Formula; Symmetry; System; Theory; E_vac − EF [eV]
YHoIn2Co2; Pc; (010) surface; ML-r2SCAN; 3.80